Approximate values from a learned model for possibly hypothetical materials (not calculations):

[ML-r²SCAN] MgZrAu6 (space group P4/mmm): E_coh per atom = 3.91 eV per atom
[ML-r²SCAN] In9Co4Ag2Ir9 (space group #40): E_coh per atom = 4.66 eV per atom
[ML-r²SCAN] Be3CuSe4 (space group #121): E_coh per atom = 3.85 eV per atom
[ML-r²SCAN] Sc2SnS4 (space group #62): E_coh per atom = 4.97 eV per atom